Surrogate-model predictions

[ML-HSE06] monoclinic HfO2 in P21/c, complex of Mg substituting for Hf and Na at a Hf site (remark: shallow levels aren't counted): 0/-1 level relative to the VBM = 0.86 eV